Estimates, from a fitted model

# ML-estimated formation enthalpy [eV/at.]; ML-estimated Debye temperature [K]; ML-estimated room-temperature thermal conductivity [W/(m K)]; ML-estimated highest phonon frequency ω_max [meV]
ordered Si0.5Sn0.5Ag8Te6 = -0.16 140 0.26 37
K5VSe5 = -1.23 160 0.8 41
MgIn2Cu = -0.14 250 71 28
As0.6Ge0.4 = -0.09 270 5.9 36
AsF3 = -2.19 190 1.3 85
Ge2Cu = 0.02 320 39 31
orthorhombic Mn2Tl (Cmcm) = 0.12 220 7.9 26
YSbF8 = -3.11 310 2.0 89
Li2Ge3O7 = -2.14 540 5.9 110
Ta12O29 = -3.05 410 5.1 120
Na2ZrO3 = -2.88 530 4.2 70
Cu8SnTe6 = -0.17 200 1.1 26
Mg3P2H2O9 = -2.64 650 4.6 330
Mn2.2Nb0.8N1.95 = -0.71 510 14 77
PrSbS4 = -1.12 250 1.2 48
LiTa2AlH14 = -0.05 360 4.2 270
La4N3 = -1.39 270 9 51
EuI3 (P21/c) = -1.50 120 0.9 18
InLi3N2 = -0.49 580 7.9 67
Li2Al = -0.13 470 38 50
Na3DyGaI3O12 = -1.53 290 0.9 99
PbI4 = -0.32 97 0.45 19
orthorhombic Ti5Sn (Cmmm) = -0.26 350 5.1 36
LiGaH4 = -0.14 290 3.4 240
Pr2Ho17 = -0.08 180 8 17
Cs2In2PtF10 = -2.55 200 1.0 73
MoC = -0.19 760 130 73
Ho3Bi5Se12 (Ia-3d) = -0.95 190 0.63 23
CaH4I2O2 = -1.34 190 1.3 330
AgAl5Te8 = -0.56 200 1.6 45
orthorhombic Mg2Si3 (Pnnm) = -0.05 480 9 52
RuC3O3 = -0.67 240 5.8 250